Surrogate-model predictions for possibly hypothetical materials:

With ML-DFT-r2SCAN, we obtain for BaVF6 (R-3m) (remark: without LO-TO splitting) a maximum zone-center phonon frequency (no LO-TO splitting) of 634 cm⁻¹.
With ML-r²SCAN+rVV10, we obtain for the (0001) face of Ni3Mn2Sb (nickel manganese antimonide) (P63/mmc) a surface formation energy of 1.58 J m-2.